Approximate values from a learned model for materials that may not exist (not calculations)

When permanganate of potash (P2_1/c, #14) is calculated with ML-r2SCAN shifted to the HSE06 gap + SOC, the optical birefringence at 589 nm is 0.049.